Approximate values from a learned model for known or invented materials:

When the Ca$_{2}$Hf$_{3}$O$_{8}$ (110) surface (C2/m) (from the bulk band edges) is calculated with ML-DFT-r2SCAN, the VBM depth below vacuum is 6.69 eV.

We ran ML-DFT-r2SCAN on the La$_{2}$ZnSnO$_{6}$ (0001) surface (R$\bar{3}$) (from the bulk band edges) and found that its VBM depth below vacuum is 5.13 eV.

We ran ML-DFT-HSE06 on the Ca$_{3}$TeO$_{6}$ (100) surface (P2$_{1}$/c) (from the bulk band edges) and found that its VBM depth below vacuum is 6.89 eV.

We ran ML-DFT-HSE06 on the Al$_{2}$TaO$_{5}$ (11$\bar{2}$2) surface (P3) (from the bulk band edges) and found that its VBM depth below vacuum is 4.51 eV.

We ran ML-DFT-r2SCAN on the Y$_{3}$AlO$_{6}$ (100) surface (Cmc2$_{1}$) (from the bulk band edges) and found that its VBM depth below vacuum is 4.74 eV.

We ran ML-r2SCAN+rVV10 on the (10-2) surface of Sr4Ca3Sb2F20 (P21/c) (from the bulk band edges) and found that its VBM depth below vacuum is 6.64 eV.

When a (010) slab of CaNiP2O7 (No. 2) (from the bulk band edges) is calculated with ML-DFT-HSE06, the VBM depth below vacuum is 8.42 eV.

We ran ML-DFT-r2SCAN on the BaNb$_{2}$O$_{6}$ (110) surface (Pbcn) (from the bulk band edges) and found that its VBM depth below vacuum is 6.73 eV.

When the SrZnOS (010) surface (Pca2$_{1}$) (from the bulk band edges) is calculated with ML-DFT-HSE06, the VBM depth below vacuum is 6.05 eV.

When the La$_{3}$NbO$_{7}$ (001) surface (Cmcm) (from the bulk band edges) is calculated with ML-DFT-r2SCAN, the VBM depth below vacuum is 5.40 eV.

We ran ML-DFT-HSE06 on the GdScGa$_{3}$Fe$_{3}$O$_{12}$ (010) surface (P$\bar{1}$) (from the bulk band edges) and found that its VBM depth below vacuum is 7.40 eV.

We ran ML-DFT-r2SCAN on the Be$_{3}$Zn$_{3}$Cd$_{4}$Se$_{2}$S$_{8}$ (001) surface (P1) (from the bulk band edges) and found that its VBM depth below vacuum is 6.13 eV.

We ran ML-DFT-HSE06 on the (111) surface of Zr3SnO8 (Ia-3) (from the bulk band edges) and found that its VBM depth below vacuum is 8.01 eV.

We ran ML-DFT-r2SCAN on the SrCaW$_{2}$O$_{8}$ (120) surface (I$\bar{4}$) (from the bulk band edges) and found that its VBM depth below vacuum is 7.59 eV.

When the Np(P$_{2}$Po$_{6}$)$_{2}$ (100) surface (I4$_{1}$/a) (from the bulk band edges) is calculated with ML-DFT-HSE06, the VBM depth below vacuum is 4.96 eV.

We ran ML-DFT-r2SCAN on the Na$_{9}$Ta$_{8}$Tl$_{3}$N$_{4}$O$_{36}$ (10$\bar{1}$0) surface (P31m) (from the bulk band edges) and found that its VBM depth below vacuum is 5.95 eV.

When the BaAg$_{2}$SiS$_{4}$ (110) surface (C2) (from the bulk band edges) is calculated with ML-DFT-HSE06, the VBM depth below vacuum is 4.29 eV.

When the Ba$_{2}$YSbO$_{6}$ (331) surface (Fm$\bar{3}$m) (from the bulk band edges) is calculated with ML-DFT-HSE06, the VBM depth below vacuum is 5.77 eV.

We ran ML-DFT-HSE06 on the Al$_{2}$SiO$_{5}$ (100) surface (Cmcm) (from the bulk band edges) and found that its VBM depth below vacuum is 7.85 eV.

We ran ML-DFT-HSE06 on the Ca$_{4}$SeS$_{3}$ (11$\bar{2}$0) surface (R3m) (from the bulk band edges) and found that its VBM depth below vacuum is 5.68 eV.

We ran ML-DFT-HSE06 on the HfSnGeO$_{6}$ (211) surface (P222) (from the bulk band edges) and found that its VBM depth below vacuum is 8.82 eV.

We ran ML-DFT-r2SCAN on the C$_{16}$H$_{13}$NO (101) surface (P$\bar{1}$) (from the bulk band edges) and found that its VBM depth below vacuum is 5.40 eV.

When the Ta$_{6}$O$_{13}$(TeO$_{3}$)$_{2}$ (0001) surface (P6$_{3}$/m) (from the bulk band edges) is calculated with ML-DFT-HSE06, the VBM depth below vacuum is 7.97 eV.

We ran ML-DFT-HSE06 on the ReI$_{4}$ (100) surface (P2/c) (from the bulk band edges) and found that its VBM depth below vacuum is 6.21 eV.

We ran ML-DFT-HSE06 on the C$_{13}$H$_{18}$N$_{8}$ (001) surface (P$\bar{1}$) (from the bulk band edges) and found that its VBM depth below vacuum is 5.94 eV.

When the (010) surface of C8H14N2O9Cd (C2/c) (from the bulk band edges) is calculated with ML-DFT-HSE06, the VBM depth below vacuum is 7.39 eV.

We ran ML-r2SCAN+U on the CsRa$_{2}$Cr$_{2}$F$_{11}$ (112) surface (I4/mmm) (from the bulk band edges) and found that its VBM depth below vacuum is 6.47 eV.

We ran ML-DFT-r2SCAN on the (001) surface of Lu2Ni4Sn3S8O4 (P21) (from the bulk band edges) and found that its VBM depth below vacuum is 5.51 eV.

When the Sr$_{2}$Al$_{4}$SiSn$_{3}$O$_{16}$ (001) surface (P4mm) (from the bulk band edges) is calculated with ML-DFT-HSE06, the VBM depth below vacuum is 5.77 eV.

When the (100) surface of Ba2CrO5 (C2/m) (from the bulk band edges) is calculated with ML-DFT-HSE06, the VBM depth below vacuum is 6.17 eV.

We ran ML-DFT-HSE06 on the K$_{2}$Ni(SeO$_{4}$)$_{2}$·2H$_{2}$O (001) surface (P$\bar{1}$) (from the bulk band edges) and found that its VBM depth below vacuum is 7.81 eV.

We ran ML-DFT-HSE06 on the (111) surface of BiPaO4 (Cmce) (from the bulk band edges) and found that its VBM depth below vacuum is 6.69 eV.